Rough figures, taken from calculations and perturbed at random

- c-Si, (Li_{i}–V_{Si}) defect complex: approximate HSE06 hybrid DFT (remark: the atom fills the vacancy) binding energy (positive if they attract) (v_Si(-1) + Li_i(+1) → v_Si–Li_i(0)) 1.02 eV
- BN [F-43m], Zn migration by the interstitial mechanism, zinc-blende, charge 0: approximate r2SCAN meta-GGA (remark: At the highest saddle the closed shell isn't the lowest electronic state) migration barrier (in all three dimensions) 4.64 eV
- baddeleyite-type HfO2, (O_{i}–H_{i}) defect complex: approximate HSE06 hybrid DFT binding energy (positive if they attract) (between neutral defects) 3.32 eV
- monoclinic Ga2O3, (V_{Ga}–Al_{Ga}) defect complex: approximate HSE06 hybrid DFT (remark: Al_Ga–v_Ga(+1) can rearrange into a lower defect; Al_Ga–v_Ga can rearrange into a lower defect; v_Ga(+1) can rearrange into a lower defect; the host may rearrange around v_Ga(+1); v_Ga can rearrange into a lower defect) binding energy (positive if they attract) (Al_Ga(0) + v_Ga(+1) → Al_Ga–v_Ga(+1)) -0.72 eV
- tetragonal GeO2, (V_{O}–As_{Ge}) defect complex: approximate HSE06 hybrid DFT binding energy (positive if they attract) (As_Ge(+1) + v_O(0) → As_Ge–v_O(+1)) 1.5 eV
- wurtzite GaN [P6_3mc, no. 186], (F_{i}–Ca_{Ga}) defect complex: approximate HSE06 hybrid DFT (remark: Ca_Ga–F_i(+1) can rearrange into a lower defect; Ca_Ga–F_i can rearrange into a lower defect; F_i can rearrange into a lower defect) binding energy (positive if they attract) (Ca_Ga(0) + F_i(+1) → Ca_Ga–F_i(+1)) 0.91 eV
- 4H-SiC, (Cl_{C}–B_{C}) defect complex: approximate HSE06 hybrid DFT binding energy (positive if they attract) (between neutral defects) 2.76 eV
- wurtzite AlN, (Ti_{Al}–Hf_{Al}) defect complex: approximate HSE06 hybrid DFT binding energy (positive if they attract) (Hf_Al(0) + Ti_Al(-1) → Hf_Al–Ti_Al(-1)) 0.64 eV
- zinc-blende GaAs [F-43m], Si on Ga's site next to a vacancy of Ga: approximate HSE06 hybrid DFT transition level above valence band (0/-1) -0.17 eV
- La2O3 [P-3m1, no. 164], Fe hopping between interstitial positions, hexagonal, singly positive, unpaired electrons: 3: approximate r2SCAN meta-GGA migration barrier (within the (0 0 1) plane) 0.51 eV
- 2H-MoS2 [P63/mmc], P on S's site next to a vacancy of S: approximate HSE06 hybrid DFT binding energy (positive if they attract) (between neutral defects) 0.15 eV
- B4 ZnO, (F_{O}–F_{O}) defect complex: approximate HSE06 hybrid DFT binding energy (positive if they attract) (F_O(+1) + F_O(+1) → F_O–F_O(+2)) -0.64 eV
- ZnGaInO4 [P2/m, no. 10], (V_{Ga}–Hf_{In}) defect complex, modeled as an ordered alloy: approximate HSE06 hybrid DFT (remark: the host may rearrange around Hf_In–v_Ga(+1); Hf_In–v_Ga can rearrange into a lower defect) transition level above valence band (+1/-1) 1.44 eV
- Ru [P6_3/mmc, no. 194], vanadium–vacancy pair moving on the Ru sublattice, hcp: approximate r2SCAN meta-GGA migration barrier (in all three dimensions) 2.13 eV
- HfZrO4 [Pc], Sr on Hf's site next to Y on Hf's site, an ordered alloy: approximate HSE06 hybrid DFT (remark: the host may rearrange around Sr_Hf–Y_Hf(+2); the host may rearrange around Sr_Hf–Y_Hf(+1)) transition level above valence band (+2/+1) 0.29 eV
- NiSi [Pnma, no. 62], Pt–vacancy pair moving on the Ni sublattice, orthorhombic: approximate r2SCAN meta-GGA migration barrier (along [0 1 0]) 2.78 eV